Surrogate-model predictions for possibly hypothetical materials (not simulated directly):

| compound | symmetry | system | method | E_mig [eV] |
|---|---|---|---|---|
| Cu4TlP10 | Imm2 | Cu migration by the vacancy mechanism, charge: 1, path: the easiest | ML-HSE06 on a learned potential's paths | 1.1 |
| TiTlAgSe₄ | Imma | interstitial silver diffusion, path: the easiest | ML-r2SCAN on a learned potential's paths | 0.1 |
| Er₂SrSe₄ | Pnma | selenium diffusion via vacancies, ion charge: -2, path: the easiest | ML-r2SCAN on a learned potential's paths | 1.2 |
| Li2Mg(NO3)4 | P21/c | Li migration by the interstitial mechanism, charge: 1, path: the easiest | ML-HSE06 on a learned potential's paths | 0.4 |
| Cs2Mo(NO)Cl5·2H2O | P21/c | Cs migration by the vacancy mechanism, charge: 1, path: the easiest | ML-r2SCAN on a learned potential's paths | 0.5 |
| Cu₃Sr₂O₅ | Cmmm | interstitial strontium diffusion, ion charge: 2, path: the easiest | ML-HSE06 on a learned potential's paths | 1.7 |
| Ga₄Sb₃P | P-43m | interstitial gallium diffusion, ion charge: 3, path: the easiest | ML-r2SCAN+rVV10 on a learned potential's paths | 0.7 |
| calcium selenide | Fm-3m | interstitial calcium diffusion, ion charge: 2, path: the easiest | ML-r2SCAN+rVV10 on a learned potential's paths | 0.9 |
| YInLi₂Te₄ | I-42m | lithium diffusion via vacancies, ion charge: 1, path: the easiest | ML-r2SCAN+rVV10 on a learned potential's paths | 0.5 |
| CaBa₅Te₆ | C2/m | tellurium diffusion via vacancies, ion charge: -2, path: the easiest | ML-r2SCAN on a learned potential's paths | 1.7 |
| I2Mn2O7 | Fd-3m | O migration by the vacancy mechanism, charge: -2, path: the easiest | ML-HSE06 on a learned potential's paths | 0.8 |
| Ag₂GeTe₂Se | Cmc2₁ | silver diffusion via vacancies, ion charge: 1, path: the easiest | ML-r2SCAN+rVV10 on a learned potential's paths | 0.3 |
| Al₁₀MgO₁₆ | R3m | oxygen diffusion via vacancies, ion charge: -2, path: the easiest | ML-r2SCAN on a learned potential's paths | 1.4 |
| C₁₀H₁₄N₈O₂ | P-1 | interstitial nitrogen diffusion, ion charge: 2, path: the easiest | ML-r2SCAN+rVV10 on a learned potential's paths | 0.7 |
| Au₂Nb | I4/mmm | niobium diffusion via vacancies, path: the easiest | ML-r2SCAN on a learned potential's paths | 1.7 |
| Sn₃Ag | Pm-3m | tin diffusion via vacancies, path: the easiest | ML-r2SCAN on a learned potential's paths | 0.2 |
| CsGe2SiP3 | C2/m | Ge migration by the vacancy mechanism, charge: 2, path: the easiest | ML-r2SCAN+rVV10 on a learned potential's paths | 0.9 |
| strontium sulfide | Fm-3m | interstitial sulfur diffusion, path: the easiest | ML-r2SCAN+rVV10 on a learned potential's paths | 0.4 |
| Bi₂OI₂ | C2/m | interstitial bismuth diffusion, ion charge: 3, path: the easiest | ML-HSE06 on a learned potential's paths | 0.7 |
| Sr₅SiSb₂ | Pnma | interstitial silicon diffusion, ion charge: 3, path: the easiest | ML-r2SCAN+rVV10 on a learned potential's paths | 0.9 |
| Na2AgPS4 | I-4 | P migration by the vacancy mechanism, charge: 2, path: the easiest | ML-r2SCAN+rVV10 on a learned potential's paths | 1.0 |
| Ga4Co3Rh2 | P-62m | Co migration by the interstitial mechanism, path: the easiest | ML-r2SCAN on a learned potential's paths | 0.6 |
| Be₄Ba₃Si₄B₄O₂₁ | Pc | oxygen diffusion via vacancies, ion charge: -2, path: the easiest | ML-r2SCAN on a learned potential's paths | 1.0 |
| La4RuCu3 | P4/mmm | La migration by the interstitial mechanism, path: the easiest | ML-r2SCAN on a learned potential's paths | 0.3 |